Values estimated by a neural network for materials that may not exist:

W2Te3As(0001) surface (No. 194) by ML-r2SCAN+rVV10 -> ionization potential (IP) 4.78 eV
V2Mg2ZnO8(01-11) surface (No. 147) by ML-r2SCAN -> ionization potential (IP) 7.70 eV
Ge3As4(100) surface (No. 62) by ML-r2SCAN -> ionization potential (IP) 5.12 eV
NbAlSrO5(100) surface (No. 15) by ML-PBEsol -> ionization potential (IP) 6.08 eV
Ta2LaCsO7(100) surface (No. 26) by ML-r2SCAN+rVV10 -> ionization potential (IP) 3.95 eV
La4O4S3(001) surface (No. 38) by ML-r2SCAN -> ionization potential (IP) 5.62 eV
ZnCuCrGeO4(110) surface (No. 82) by ML-r2SCAN+rVV10 -> ionization potential (IP) 4.65 eV
UNaN2(01-12) surface (No. 166) by ML-r2SCAN -> ionization potential (IP) 2.27 eV
LiNaKAs(10-10) surface (No. 186) by ML-r2SCAN -> ionization potential (IP) 2.32 eV
ordered ZnSe0.5S0.5(110) surface (No. 122) by ML-r2SCAN -> ionization potential (IP) 6.16 eV
CsRb2Ca2Br7 (I4/mmm), (001) surface by ML-r2SCAN -> ionization potential (IP) 6.29 eV
VSeCl(001) surface (No. 59) by ML-r2SCAN+D4 -> ionization potential (IP) 6.07 eV
Rb10AsCS8Cl4(001) surface (No. 44) by ML-r2SCAN -> ionization potential (IP) 3.36 eV
NbRbTeO6(11-23) surface (No. 163) by ML-r2SCAN -> ionization potential (IP) 6.72 eV
Fe2MoO6 (P42/mnm), (110) surface by ML-r2SCAN+U -> ionization potential (IP) 7.35 eV
C8H12CdN6S4(111) surface (No. 14) by ML-r2SCAN+rVV10 -> ionization potential (IP) 6.08 eV
U2YBa3O9(001) surface (No. 9) by ML-r2SCAN+U -> ionization potential (IP) 2.27 eV
Mg(ClO4)2·2H2O(31-2) surface (No. 12) by ML-r2SCAN+rVV10 -> ionization potential (IP) 8.16 eV
MgPbO3(10-11) surface (No. 161) by ML-r2SCAN -> ionization potential (IP) 6.40 eV
TiY3O6(120) surface (No. 2) by ML-r2SCAN -> ionization potential (IP) 2.58 eV
Y5TaS2O8 (P-3m1), (01-11) surface by ML-r2SCAN -> ionization potential (IP) 5.16 eV
Fe2Sr3TeO9(10-1) surface (No. 12) by ML-r2SCAN -> ionization potential (IP) 5.03 eV
ThCa2Te4(110) surface (No. 65) by ML-r2SCAN -> ionization potential (IP) 4.33 eV
Ta4Au2O11(010) surface (No. 9) by ML-PBEsol -> ionization potential (IP) 6.38 eV
PtWO2S2(100) surface (No. 51) by ML-r2SCAN+rVV10 -> ionization potential (IP) 5.74 eV
Lu2Si2O7(211) surface (No. 227) by ML-r2SCAN -> ionization potential (IP) 5.86 eV
MnHC2O3(11-1) surface (No. 14) by ML-r2SCAN -> ionization potential (IP) 5.08 eV
Ba16Sn7PtO32 (C2/m), (20-1) surface by ML-r2SCAN -> ionization potential (IP) 3.18 eV
TaMgO3(110) surface (No. 12) by ML-r2SCAN -> ionization potential (IP) 3.67 eV
KRbGeSe3(001) surface (No. 2) by ML-r2SCAN+rVV10 -> ionization potential (IP) 4.77 eV
In3F8(100) surface (No. 14) by ML-r2SCAN+rVV10 -> ionization potential (IP) 6.83 eV
La3BiS6(101) surface (No. 11) by ML-r2SCAN+rVV10 -> ionization potential (IP) 5.53 eV